We used a machine-learned model to estimate what the named method would give for every value below; these are not calculations or measurements. Some random noise has been added.

Turning to the 1NN complex of an interstitial Mn atom with an interstitial W atom in anatase TiO2, the ML-predicted HSE06 pair stabilization energy (energy saved by combining two neutral defects into a neutral complex) amounts to about -0.04 eV.
For the pairing energy (isolated neutral defects minus neutral pair, positive if bound) of a defect pair in CdTe (F-43m) with Sr occupying one Cd site next to Pd at an interstitial site, ML-predicted HSE06 yields 0.5 eV.
ML-predicted HSE06 puts the binding energy for Ag occupying one Mg site and Sr substituting for Mg on neighbouring sites in MgO (Fm-3m) (remark: all defects neutral) at 1.2 eV.
ML-predicted HSE06 defect-defect binding energy for P at a site normally held by Al immediately neighbouring the Mn_Al substitutional defect in rhombohedral LaAlO3 (remark: all defects neutral): 1.7 eV.
The ML-predicted HSE06 data give the defect binding energy (pair and separate parts all uncharged, positive means bound) for the C vacancy adjacent to Mo on the Si sublattice in 4H-SiC as about 3.0 eV.
With ML-predicted HSE06, the binding energy (cost of moving the two defects far apart, all species neutral) for Ni on the Zn sublattice paired with Pd at an interstitial site at nearest-neighbour distance in ZnS is 1.1 eV.
The binding energy (neutral pair relative to its separate neutral parts, positive if bound) for the Be-on-Zn substitution and La on the Zn sublattice in adjacent positions in the ZnO lattice, according to ML-predicted HSE06, is 0.98 eV.
Note that the ML-predicted HSE06 defect-pair binding energy (all species neutral, positive for attraction) for a vacancy left by a missing Al atom directly beside As occupying one N site in wurtzite AlN is 5.2 eV.
Evaluating the neutral-pair binding energy for interstitial Cr directly beside one Na atom in place of a host Ga atom in zinc-blende GaSb with ML-predicted HSE06 gives 2.2 eV.
The value we adopt for the ML-predicted HSE06 binding energy (energy released when two neutral defects form a neutral pair) of a complex of the Pt_i defect and interstitial Li at nearest-neighbour separation in MgO (Fm-3m) is 1.7 eV.
